Machine-learning estimates, not calculations

Compound  Symmetry  System  Functional  Migration barrier [eV]
SiC  P63mc  Mg migration by the interstitial mechanism, 4H, charge +2  estimated r2SCAN  2.46
diamond-cubic carbon  -  diffusion of interstitial Zr, 1+ charge state  ML-predicted HSE06  2.53